Machine-learning estimates, not calculations

Sb(0001) on GeO2(101) (rutile structure); ML-r2SCAN+rVV10 (remark: this method failed a lab check: a work of adhesion's change between two substrates); work of separation: 0.4 J/m²
Cmcm YSi (010)/Cmcm YGe (001) interface; ML-r2SCAN+rVV10; work of separation: 1.8 J/m²
Fm-3m YH2 (110)/P6/mmm NbB2 (0001) interface; ML-r2SCAN+rVV10; work of separation: 2.4 J/m²
Fm-3m Au(111) on I-42d ZnGeP2(110); ML-r2SCAN+rVV10 (remark: this method failed a lab check: work of separation); work of separation: 1.6 J/m²
P2/c YTaO4 (001)/Fm-3m CaO (100) interface; ML-r2SCAN+rVV10; work of separation: 1 J/m²
Fm-3m LiBr(100) on Pa-3 PtAs2(100); ML-r2SCAN+rVV10; work of separation: 0.3 J/m²
Pm-3m LaMg (110)/I4/mcm V5Si3 (100) interface; ML-r2SCAN+rVV10; work of separation: 2.8 J/m²
Pm-3n Cr3Si(100) on P-3m1 PtS2(0001); ML-r2SCAN+rVV10 (remark: this method failed a lab check: work of separation); work of separation: 2.4 J/m²
R-3m Bi2Se3 (0001)/P63/mmc BN (0001) interface; ML-r2SCAN+rVV10; work of separation: 0.3 J/m²
Cmcm KCuO2 (110)/Pnnm FeAs2 (001) interface; ML-r2SCAN+rVV10; work of separation: 1.1 J/m²
Fm-3m LaS (100)/I-42m V3S (110) interface; ML-r2SCAN+rVV10; work of separation: 1.9 J/m²
Pm-3m Na3OCl (100)/Fm-3m PbTe (100) interface; ML-r2SCAN+rVV10; work of separation: 1.3 J/m²
Pm-3m CuAu3 (110)/P4/mmm MnAl (001) interface; ML-r2SCAN+rVV10; work of separation: 3.3 J/m²
I-42m Zr3GeO8(001) on P63/mmc SrIn2P2(0001); ML-r2SCAN+rVV10; work of separation: 1.2 J/m²
Pnma Sr3SiO (010)/I-42m Zr3GeO8 (001) interface; ML-r2SCAN+rVV10; work of separation: 1.6 J/m²
Fm-3m Rh(111) on I4/mcm Ta5Ge3(110); ML-r2SCAN+rVV10; work of separation: 5.3 J/m²